Output of a DFT surrogate for known or invented materials (not calculations).

Task: estimate the ML-r2SCAN result for the La-Y-Sc-Ni compound LaYSc<sub>3</sub>Ni<sub>5</sub> (#123).
Answer: resistivity ρ at 300 K 19 μΩ-cm

Task: estimate the ML-r2SCAN result for ZnGa2O4 (P63/mmc) (remark: without LO-TO splitting).
Answer: ω<sub>max</sub>(Γ) 720 1/cm